# Predictions of a model fitted to DFT for real and hypothetical materials (not calculations)

La₃In/Si (110) metal-semiconductor junction by ML-r²SCAN with HSE06 band edges (remark: this method failed a lab check) → p-type barrier height 0.66 eV
RhPb₂/Ge (111) metal-semiconductor junction by ML-r²SCAN with HSE06 band edges (remark: this method failed a lab check) → p-type barrier height -0.02 eV